Surrogate-model predictions (not first-principles results)

When orthorhombic Mo2WTa2O14 [Pmma, no. 51] is calculated with ML-r²SCAN+rVV10, the predicted energy gap is 1.75 eV.